# Learned estimates of DFT results for real and hypothetical materials (not calculations)

With ML-r2SCAN, we obtain for monoclinic Sr₄Ca₃Ag₂ (space group C2/m) a min. plasma freq. of 2.38 eV.
With ML-r2SCAN, we obtain for hexagonal Mg₄RhCoSn₂ (space group P6̄m2) a min. plasma freq. of 1.38 eV.
Calculations on rhombohedral Hf₃V₈SiSb₈Pd₆ (space group R3m) with ML-r2SCAN yield a min. plasma freq. of 0.83 eV.
With ML-r2SCAN, we obtain for Mo2FeSi2 (space group Immm) a min. plasma freq. of 2.32 eV.
Calculations on Cu3Sb2 (space group Ibam) with ML-r2SCAN yield a min. plasma freq. of 5.76 eV.
With ML-r2SCAN, we obtain for Mg12RhIn3 (space group P4/mmm) a min. plasma freq. of 5.51 eV.
Calculations on monoclinic Sr₃Y₃Ir₈O₄ (space group C2/m) with ML-r2SCAN yield a min. plasma freq. of 0.53 eV.
Calculations on orthorhombic Pt₂Ga (space group Pnma) with ML-r2SCAN yield a min. plasma freq. of 3.39 eV.
With ML-r2SCAN, we obtain for tetragonal CaReCuGe₂ (space group I4̄m2) a min. plasma freq. of 2.90 eV.
Calculations on rhombohedral Y₂In₂Se (space group R3̄m) with ML-r2SCAN yield a min. plasma freq. of 3.34 eV.
Calculations on V2ZnCuNi3Pt13 (space group Cmm2) with ML-r2SCAN yield a min. plasma freq. of 2.35 eV.
With ML-r2SCAN, we obtain for tetragonal Fe₅NiSn₂ (space group P4̄m2) a min. plasma freq. of 5.12 eV.
With ML-r2SCAN, we obtain for hexagonal La₂RhMg₃Sn₄ (space group P6₃mc) a min. plasma freq. of 1.87 eV.
With ML-r2SCAN, we obtain for hexagonal Ta₂TiFe₃ (space group P6₃/mmc) a min. plasma freq. of 1.98 eV.
Calculations on tetragonal HfMg₄Zn₅ (space group P4/mmm) with ML-r2SCAN yield a min. plasma freq. of 4.50 eV.
Calculations on BaSrPt8B2 (space group P6/mmm) with ML-r2SCAN yield a min. plasma freq. of 2.95 eV.
Calculations on orthorhombic SrPd₅Cu₂ (space group Immm) with ML-r2SCAN yield a min. plasma freq. of 3.49 eV.
With ML-r2SCAN, we obtain for YZnAu (space group Cmcm) a min. plasma freq. of 3.79 eV.
Calculations on orthorhombic Y₂Ti₄In₃ (space group Fmmm) with ML-r2SCAN yield a min. plasma freq. of 1.44 eV.
With ML-r2SCAN, we obtain for monoclinic Mg₆LaBi (space group C2/c) a min. plasma freq. of 3.08 eV.
With ML-r2SCAN, we obtain for trigonal Mg₂BeRhAu₄C₄ (space group P3m1) a min. plasma freq. of 2.12 eV.
With ML-r2SCAN, we obtain for hexagonal Al₂Cr₆NiPd₃ (space group P6̄) a min. plasma freq. of 1.76 eV.
With ML-r2SCAN, we obtain for orthorhombic Sc₅FeGa₆ (space group Immm) a min. plasma freq. of 1.93 eV.
Calculations on monoclinic CuPdSe₄ (space group P2/c) with ML-r2SCAN yield a min. plasma freq. of 2.45 eV.
Calculations on rhombohedral LaYFe₁₇ (space group R3m) with ML-r2SCAN yield a min. plasma freq. of 2.91 eV.
Calculations on LaRuGe (space group P21/c) with ML-r2SCAN yield a min. plasma freq. of 1.58 eV.
With ML-r2SCAN, we obtain for Ba2Sn8Bi (space group P-1) a min. plasma freq. of 2.74 eV.
Calculations on hexagonal Ti₅CoRu₇C₇ (space group P6̄m2) with ML-r2SCAN yield a min. plasma freq. of 1.47 eV.
Calculations on NiMn9Sn2 (space group P4/mmm) with ML-r2SCAN yield a min. plasma freq. of 2.37 eV.
With ML-r2SCAN, we obtain for tetragonal RhPd₂Au₅ (space group I4/mmm) a min. plasma freq. of 4.03 eV.
With ML-r2SCAN, we obtain for tetragonal Ba₄PdPt (space group P4/mmm) a min. plasma freq. of 1.83 eV.
Calculations on monoclinic CaLa₂RuC₄ (space group C2/m) with ML-r2SCAN yield a min. plasma freq. of 2.16 eV.